Estimates for ideal, clean interfaces

1. P63/m Ti3Se4(10-10) on R3m NiS(02-21): ML-predicted r2SCAN+rVV10 work per unit area to separate the interface into two free surfaces 1.8 J m⁻²
2. rhombohedral LiNbO3(11-20) deposited on monoclinic Zn2V2O7(111): ML-predicted r2SCAN+rVV10 work per unit area to separate the interface into two free surfaces 1.6 J m⁻²
3. P63/mmc ZrNi3(10-10) on Fm-3m HfC(100): ML-predicted r2SCAN+rVV10 work per unit area to separate the interface into two free surfaces 3 J m⁻²
4. hexagonal LaGa2(0001) deposited on tetragonal La2O2Te(102): ML-predicted r2SCAN+rVV10 (remark: this method failed a lab check: work of separation) work per unit area to separate the interface into two free surfaces 1.2 J m⁻²